Machine-learning estimates for possibly hypothetical materials (not simulated directly).

Compound  Symmetry  Theory  Remark  Top optical phonon [cm⁻¹]
Pd2LaSi2  I4/mmm, No. 139  ML-r²SCAN  without LO-TO splitting  358
ordered LiBSe1.5S0.5  C2, No. 5  ML-r²SCAN  without LO-TO splitting  654
CdK3Cl5  I4/mcm, No. 140  ML-r2SCAN+rVV10  without LO-TO splitting  289
NiCuZnBe2SbSe6  P-1, No. 2  ML-r2SCAN+rVV10  without LO-TO splitting  524
LiNO3  R-3c, No. 167  ML-r²SCAN  without LO-TO splitting  1411
RbZn2BO3Cl2  R32, No. 155  ML-r²SCAN  without LO-TO splitting  1249
BeAg2F4  Ama2, No. 40  ML-r²SCAN  without LO-TO splitting  778
BiPbO2Br  I-42m, No. 121  ML-r²SCAN  without LO-TO splitting  491
Cu2CdLi2Si2Se4S3  Cm, No. 8  ML-r2SCANh  without LO-TO splitting  532
CuNa2CsO2  I4mm, No. 107  ML-r²SCAN  without LO-TO splitting  606
Sm2Cs3I3Br6  Pbcn, No. 60  ML-r2SCAN+rVV10  without LO-TO splitting  185
Ga2Cd3As2Se2S  Cm, No. 8  ML-r²SCAN  without LO-TO splitting  304
LuSbS4  P2_1/c, No. 14  ML-r2SCAN+rVV10  without LO-TO splitting  386
Ti3LaBa2H3O6  P-3m1, No. 164  ML-PBEsol+U  without LO-TO splitting  1301
Ca2RbSiBr3O7  Pnma, No. 62  ML-r²SCAN  without LO-TO splitting  1058
ZnP3  Pmmn, No. 59  ML-r²SCAN  without LO-TO splitting  461
TaTiBaTlO6  Pbca, No. 61  ML-PBEsol+U  without LO-TO splitting  900
Ta3AlO9  C2/c, No. 15  ML-HSE  without LO-TO splitting  1033
Zn2SnSiSb4  I-4  ML-r2SCAN+rVV10  without LO-TO splitting  335
ordered Rb0.5Li0.5PmSe0.5S1.5  Pc, No. 7  ML-r²SCAN  without LO-TO splitting  364
PdZnCaO4  Imma, No. 74  ML-r²SCAN  without LO-TO splitting  618
ScGe2  I4/mmm, No. 139  ML-r²SCAN  without LO-TO splitting  257
NbBiS4B4N4  P2_12_12, No. 18  ML-r²SCAN  without LO-TO splitting  1449
Sc2LiO2N  P-3m1, No. 164  ML-r²SCAN  without LO-TO splitting  655